ML estimates for materials that may not exist (not first-principles results):

| Compound | Symmetry | System | Functional | Median free path (heat carriers) [nm] |
|---|---|---|---|---|
| Cd3Cu4As2O12 | P-1 | at 300 K | ML-r2SCAN+U | 14.6 |
| PdSeF₆ | P-31c, no. 163 | evaluated at temperature T = 300 K | ML-r²SCAN | 9.9 |